Formula; Space group; Case; Theory; Remark; Result
Ta; Im-3m; dilute Bi solute; ML-r2SCAN; -; solution energy E_sol (elemental solute reference) 0.73 eV
Ti15Ga16Cu9Si2Ni6; R3, No. 146; single Ga ↔ Cu site swap, charge: 0; ML-r2SCAN; -; defect formation energy E_form of a closely spaced antisite pair 0.28 eV
Mn2PdPt8; C2/m, No. 12; -; ML-r2SCAN; -; G-modulus 78 GPa
Mg4SnAs4; Cmcm, No. 63; point defect V_{As}; ML-DD-RSH-CAM; further charges may be stable; transition level ε(1+/0) measured from the VBM 1.01 eV
bilayer Ta2Te; -; -; ML-r²SCAN+rVV10; this method failed a lab check; interlayer separation energy 0.524 J/m^2
CsSnSe3; P-1, No. 2; point defect N_{Se}; ML-HSE06; further charges may be stable; transition level ε(0/1−) measured from the VBM 1.50 eV
glassy GeS (atomic ratio Ge:S = 28:72); -; -; an ML model of a learned potential; -; specific mass 2.30 g cm⁻³
Se; P3_121, No. 152; point defect As_{Se}; ML-HSE06; further charges may be stable; transition level ε(0/1−) measured from the VBM 0.57 eV
interface between Ru3Rh and amorphous Al2O3; -; -; ML-r2SCAN; "a learned potential made the glass; this method failed a lab check"; WF_eff 4.60 eV
I-42d ZnSnP2(100) on F-43m SiC(111)B; -; -; ML-r²SCAN+rVV10 with HSE06 band edges; -; valence band offset ΔEv (positive if lower in SiC) 1.10 eV
BaY2Ge2S2; R-3, No. 148; -; ML-r2SCAN; -; ΔHf -1.64 eV per atom
Ba2Sc3InGeTe9; P2_1, No. 4; 300 K; ML-r2SCAN; -; isotopically pure lattice thermal conductivity 0.47 W/(m K)
CuP10; P-1, No. 2; point defect C_{P}; ML-r²SCAN+rVV10 with HSE06 band edges; further charges may be stable; transition level ε(0/1−) measured from the VBM 0.53 eV
CdSbS2Cl; Pnma, No. 62; -; ML-HSE06; -; estimated E_gap 2.47 eV
ML GaSe/HfSiS interface; -; -; ML-r²SCAN+rVV10; -; rigid work of separation 0.27 J/m^2
NaGaCr2O4; I-42m; (111) surface, from the bulk band edges; ML-r2SCAN; -; IP 3.80 eV